Caption: CuC2Ga3 unit cell. ML-estimated highest Raman-active frequency: 822 cm⁻¹.